Surrogate-model predictions

At the ML-r²SCAN+rVV10 level, F-43m ZnS(110) on Fm-3m LiI(110) shows an interfacial work of separation of 0.29 J m⁻².
According to ML-r²SCAN+rVV10, the V3B4(110) (Immm)/La4O4Se3(100) (Amm2) interface (remark: this method failed a lab check: work of separation) has an interfacial work of separation of 1.62 J m⁻².